# Surrogate-model predictions for real and hypothetical materials

At the ML-r2SCAN level, YBi7V24O72 [C2] shows a r²SCAN bandgap excluding SOC of 2.74 eV. At the ML-r2SCAN level, Rb3AgSi4 [Pmmn] shows a r²SCAN bandgap excluding SOC of 1.29 eV. At the ML-r2SCAN level, BaCuMo2O8 [I-4m2] shows a r²SCAN bandgap excluding SOC of 1.64 eV. At the ML-r2SCAN level, BaPt(SeN3)2 [C2/c] shows a r²SCAN bandgap excluding SOC of 1.72 eV. At the ML-r2SCAN level, CsSnHgBr4 [P-1] shows a r²SCAN bandgap excluding SOC of 1.85 eV. At the ML-r2SCAN level, SbON [P21/m] shows a r²SCAN bandgap excluding SOC of 1.56 eV. At the ML-r2SCAN level, PtTeS4 [C2/m] shows a r²SCAN bandgap excluding SOC of 0.44 eV. At the ML-r2SCAN level, CsK2PSe4 [I-42m] shows a r²SCAN bandgap excluding SOC of 2.08 eV.